Wherever a method is named below, the value is a machine-learned estimate of what it would give, not a calculation or measurement. Some random noise has been added.

The table lists the ML-r2SCAN+rVV10 relaxed separation work for the Au(111)/rutile-type RuO2(100) boundary decorated with 1.0e15 Zr atoms per square centimetre (remark: this method has passed no lab check, and failed one on pairs that react) as 1.8 J/m².
In this work, the segregation energy (negative when the best interface site is more stable than a site inside the semiconductor) for an interstitial Nb atom sitting between the Y2C film and the Si(001) surface (remark: an idealized interface) at the ML-r2SCAN level is -2.3 eV.
This section concerns one Li atom in an interstitial position added to a cluster of four Al substituted next to a vacancy in germanium (remark: all defects neutral), whose incremental interstitial binding energy in ML-HSE06 is about 1.0 eV.
Applied to the 1NN complex of substitutional Bi on the Ge site with Hf occupying one Si site in SiGe (F-43m), ML-HSE06 gives the defect-pair binding energy (all species neutral, positive for attraction) as about 1.1 eV.
ML-r2SCAN predicts the interfacial segregation energy (energy at the preferred interface site, taking the semiconductor interior as zero) for Sb substituting for Si at the boundary between Si(110) and a film of LaGe (remark: an idealized interface) to be -1.5 eV.
ML-HSE06 | the defect in Ge (Fd-3m) made by adding an interstitial W atom to the AsV cluster | trap binding energy (last interstitial only, all species neutral, positive if trapped) | 3.1 eV
In this work, the defect-pair binding energy for the Co interstitial immediately neighbouring Sr on a host lattice site in Ge (remark: all defects neutral) at the ML-HSE06 level is about 2.17 eV.
Result for the B interstitial located at the Si(001)/amorphous SiO2 boundary (remark: an idealized interface; a learned potential made the glass), ML-r2SCAN level, interfacial segregation energy (energy at the preferred interface site, taking the semiconductor interior as zero): -1.6 eV.
Property: interface segregation energy (lowest-energy interface site minus semiconductor bulk site); system: the P-on-Si substitution at the buried interface of Co-covered SiGe(110) (remark: an idealized interface); ML-r2SCAN value: about -1.3 eV.
The short answer is that the ML-r2SCAN+rVV10 relaxed work of separation (cost per unit area of detaching the film, with the impurity on the more favourable face) for Cr(110) deposited over 2.3e14 Cl atoms per square centimetre on rock salt-type ZrN(110) (remark: this method has passed no lab check, and failed one on pairs that react) is 2.1 J/m².
For the relaxed work of separation (impurity left on the energetically preferred surface) of the interface between K(110) and rock salt-type TiN(110) containing 10.6 S atoms per square nanometre (remark: this method has passed no lab check, and failed one on pairs that react), ML-r2SCAN+rVV10 yields about 2.1 J/m².
Entry for the CuZn(110)/ZrN(001) (rock salt structure) boundary decorated with 0.12 ML of Cr (remark: not checked against measurements): ML-r2SCAN relaxed separation energy per unit area = about 2.2 J/m².
